Surrogate-model predictions

ML-r2SCAN+rVV10 run on KErTe2(0001)/Li3P(0001) finished: ideal work of separation (W_sep) = 0.5 J/m^2
ML-r2SCAN+rVV10 run on Co2FeAl(110)/β-W(110) finished: ideal work of separation (W_sep) = 4.7 J/m^2